# Surrogate-model predictions for known or invented materials (not first-principles results)

ML-DFT (r2SCAN) run on Ag2S4O6·2H2O in C2 (remark: without LO-TO splitting) finished: maximum zone-center phonon frequency (no LO-TO splitting) = 3606 cm-1
ML-r2SCAN+U run on copper selenite in P2_1/m (remark: without LO-TO splitting) finished: maximum zone-center phonon frequency (no LO-TO splitting) = 812 cm-1
ML-PBE0 run on Ca2LaTaO6 in R-3 (remark: without LO-TO splitting) finished: maximum zone-center phonon frequency (no LO-TO splitting) = 783 cm-1
ML-r2SCAN+U run on Mg4Zn2PtO8 in C2 (remark: without LO-TO splitting) finished: maximum zone-center phonon frequency (no LO-TO splitting) = 624 cm-1
ML-r2SCAN+rVV10 run on Ba2SrBi2 in Ibam (remark: without LO-TO splitting) finished: maximum zone-center phonon frequency (no LO-TO splitting) = 141 cm-1
ML-r2SCAN+rVV10 run on Ba3Si2Sb4 in C2/c (remark: without LO-TO splitting) finished: maximum zone-center phonon frequency (no LO-TO splitting) = 423 cm-1
ML-DFT (r2SCAN) run on Sr2ScGaO5 in Ima2 (remark: without LO-TO splitting) finished: maximum zone-center phonon frequency (no LO-TO splitting) = 758 cm-1
ML-r2SCAN+U run on Ba2SrMo3F18 in R-3 (remark: without LO-TO splitting) finished: maximum zone-center phonon frequency (no LO-TO splitting) = 630 cm-1
ML-DFT (r2SCAN) run on CuGa5S8 in P-4 (remark: without LO-TO splitting) finished: maximum zone-center phonon frequency (no LO-TO splitting) = 388 cm-1
ML-DFT (r2SCAN) run on KPbInMoO6 in Cmcm (remark: without LO-TO splitting) finished: maximum zone-center phonon frequency (no LO-TO splitting) = 915 cm-1
ML-r2SCAN+rVV10 run on Sr4P2Se in Fd-3m (remark: without LO-TO splitting) finished: maximum zone-center phonon frequency (no LO-TO splitting) = 258 cm-1
ML-r2SCAN+U run on CaZn2Ni2F10 in I-4 (remark: without LO-TO splitting) finished: maximum zone-center phonon frequency (no LO-TO splitting) = 503 cm-1
ML-r2SCAN+U run on Ba2Bi2O5 in P2_1/m (remark: without LO-TO splitting) finished: maximum zone-center phonon frequency (no LO-TO splitting) = 647 cm-1
ML-r2SCAN+U run on MnCo2F6 in P4_2/mnm (remark: without LO-TO splitting) finished: maximum zone-center phonon frequency (no LO-TO splitting) = 507 cm-1
ML-DFT (r2SCAN) run on KMgZrF7 in P2_1/c (remark: without LO-TO splitting) finished: maximum zone-center phonon frequency (no LO-TO splitting) = 624 cm-1
ML-DFT (r2SCAN) run on ZrMnGe in P-62m (remark: without LO-TO splitting) finished: maximum zone-center phonon frequency (no LO-TO splitting) = 279 cm-1
ML-r2SCAN+rVV10 run on CsNdCdSe3 in Cmcm (remark: without LO-TO splitting) finished: maximum zone-center phonon frequency (no LO-TO splitting) = 204 cm-1
ML-r2SCAN+rVV10 run on C2H2F3NO in P2_12_12_1 (remark: without LO-TO splitting) finished: maximum zone-center phonon frequency (no LO-TO splitting) = 3363 cm-1
ML-DFT (r2SCAN) run on Ba3GeO4 in P-4 (remark: without LO-TO splitting) finished: maximum zone-center phonon frequency (no LO-TO splitting) = 639 cm-1
ML-DFT (r2SCAN) run on TiCr2P3 in Pm (remark: without LO-TO splitting) finished: maximum zone-center phonon frequency (no LO-TO splitting) = 408 cm-1
ML-r2SCAN+U run on Mn2CrO4 in C2/c (remark: without LO-TO splitting) finished: maximum zone-center phonon frequency (no LO-TO splitting) = 652 cm-1
ML-r2SCAN+rVV10 run on Na4SrCl6 in Cmcm (remark: without LO-TO splitting) finished: maximum zone-center phonon frequency (no LO-TO splitting) = 255 cm-1
ML-r2SCAN+U run on CoMnF6 in P4/mbm (remark: without LO-TO splitting) finished: maximum zone-center phonon frequency (no LO-TO splitting) = 656 cm-1
ML-hybrid DFT (HSE06) run on MoSi2O7 in P4bm (remark: without LO-TO splitting) finished: maximum zone-center phonon frequency (no LO-TO splitting) = 1238 cm-1
ML-r2SCAN+rVV10 run on cadmium telluride in P6_422 (remark: without LO-TO splitting) finished: maximum zone-center phonon frequency (no LO-TO splitting) = 162 cm-1
ML-r2SCAN+rVV10 run on La3LuSe4O2 in Pc (remark: without LO-TO splitting) finished: maximum zone-center phonon frequency (no LO-TO splitting) = 457 cm-1
ML-r2SCAN+rVV10 run on HgAsN in R3m (remark: without LO-TO splitting) finished: maximum zone-center phonon frequency (no LO-TO splitting) = 1287 cm-1
ML-r2SCAN+U run on Y3TmO6 in Cmc21 (remark: without LO-TO splitting) finished: maximum zone-center phonon frequency (no LO-TO splitting) = 629 cm-1
ML-DFT (r2SCAN) run on LiSrF3 in Pnma (remark: without LO-TO splitting) finished: maximum zone-center phonon frequency (no LO-TO splitting) = 490 cm-1
ML-DFT (r2SCAN) run on Ra2LaPaO6 in C2/m (remark: without LO-TO splitting) finished: maximum zone-center phonon frequency (no LO-TO splitting) = 692 cm-1
ML-r2SCAN+rVV10 run on CsZnAmTe3 in Cmcm (remark: without LO-TO splitting) finished: maximum zone-center phonon frequency (no LO-TO splitting) = 177 cm-1
ML-DFT (r2SCAN) run on HgTa2O6 in Pnma (remark: without LO-TO splitting) finished: maximum zone-center phonon frequency (no LO-TO splitting) = 931 cm-1